Machine-learning estimates, not calculations

* HfO2 [Pca21], In on Hf's site next to interstitial C: ML-DFT-HSE06 (remark: shallow levels aren't counted) E(3-/5-) - E_VBM 5.91 eV
* zinc-blende CdTe [F-43m], I on Te's site next to Mo on Cd's site: ML-predicted DFT-HSE06 binding energy Eb (positive = bound) for neutral defects 0.26 eV